Task: estimate the ML-r2SCAN+U result for monoclinic Cu2Ti2GeO8 in #12.
Answer: estimated band gap 2.01 eV

Task: estimate the ML-r2SCAN+rVV10 result for an AgScO2(0001)/rhombohedral BaTiO3(11-20) junction (remark: this method failed a lab check).
Answer: separation work 1.19 J m⁻²

Q: What does ML-r2SCAN with HSE06 band edges give for TiIr3 in contact with H-terminated diamond(111) (remark: this method failed a lab check)?
A: The φBn is 4.67 eV.

Task: estimate the ML-r2SCAN result for rhombohedral CsVMoO6 in #160.
Answer: ε_elec from r2SCAN 4.55

Q: What does ML-r2SCAN+rVV10 with HSE06 band edges give for Cd(0001) bonded to rock salt-structured KCl(110)?
A: The φBn is 2.63 eV.

Q: What does ML-r2SCAN+rVV10 give for monolayer GeS on Pd(110)?
A: The Wad (unrelaxed) is 3.46 J m⁻².

Task: estimate the ML-r2SCAN+rVV10 result for Ag(111) bonded to rhombohedral MoB2-structured MoB2(01−12) (remark: this method failed a lab check).
Answer: ideal work of separation (W_sep) 2.41 J m⁻²

Task: estimate the ML-r2SCAN result for tetragonal YSc2In4 in #139.
Answer: estimated band gap 0.00 eV

Q: What does ML-HSE06+SOC give for an InxGa1−xAs (x = 0.875)/InAs1−xPx (x = 0.3125) heterostructure on a (001) InP substrate (remark: this method failed a lab check)?
A: The VBO (In0.875Ga0.125As − InAs0.6875P0.3125) is 0.13 eV.

Task: estimate the ML-r2SCAN with HSE06 band edges result for the point defect Al_Si in monoclinic strontium orthosilicate (Sr2SiO4) in #14 (remark: further charges may be stable).
Answer: charge-state transition level (0/−) referenced to the VBM 1.43 eV

Q: What does ML-r2SCAN give for a neutral K vacancy in KBi(NO3)Cl3 in P21/c (K-rich)?
A: The energy of formation is 5.89 eV.

Task: estimate the ML-r2SCAN result for orthorhombic Ba2Ru2Ge2C in #25.
Answer: bulk modulus B 59 GPa

Q: What does ML-r2SCAN give for rhombohedral Y4Be4Si19 in #161?
A: The shear modulus is 61 GPa.

Q: What does ML-r2SCAN+rVV10 give for a Co2B(101)/CuInS2(110) junction (remark: this method failed a lab check)?
A: The separation work is 2.00 J m⁻².

Task: estimate the ML-r2SCAN result for P(AsO3)(O2) in Cc.
Answer: high-frequency relative permittivity 3.09

Task: estimate the ML-r2SCAN result for cubic Ba2SrRhO6 in #225.
Answer: total (electronic + ionic) dielectric constant 27.7